# Learned estimates of DFT results for known or invented materials (not first-principles results)

With ML-r2SCAN+rVV10, we obtain for a Pt(111) coating on Ta2C(01−11) (remark: this method failed a lab check) a work of separation of 4.80 J/m².